Estimates from a network trained on simulations for possibly hypothetical materials.

compound	symmetry	case	theory	E$_{ads}$(H) from HSE06 [eV]
CrSc$_{4}$	Fmmm	(1 1 1)-oriented surface	an ML model of the study of adsorption in HSE06 (starting from r2SCAN's structures)	-1.19